Estimates, from a fitted model

Columns: ML-estimated transverse sound speed [km/s]; ML-estimated formation enthalpy [eV/atom]; ML-estimated melting point [kelvins]; ML-estimated shear modulus G [gigapascals]
BaNiGe2O6, 2.8, -2.2, 1706, 43
AgGeTe2, 1.6, -0.11, 769, 15
magnesium metastannate (MgSnO3), 3.9, -2.4, 2241, 90
B0.0045SiC1.017Se0.0105, 7.5, -0.34, 2732, 180
HfRhSb, 2.5, -1.0, 2031, 69
Ce3As4 (I-43d), 2.4, -1.4, 1892, 42
Yb0.75Ti0.25 (P63/mmc), 1.4, 0.00, 1014, 14
Zr0.9V0.1N0.935, 4.6, -1.8, 2955, 150
HgCuInSe3, 1.7, -0.41, 1073, 19
AlMo2Sb, 3.3, -0.18, 1833, 90
Zr2GaC0.38N0.62, 3.8, -1.1, 2202, 100
K0.06Li0.94Br, 2.0, -1.8, 793, 15
SrMgGe2O6, 3.4, -2.6, 1653, 56
Cs3BN2, 1.3, -0.54, 821, 7.3
ZnCrSb2Pd2, 2.0, -0.39, 1152, 36
Cu2Ca4SrN4, 3.3, -0.77, 1413, 38
AgTbSe2, 1.9, -1.4, 1421, 24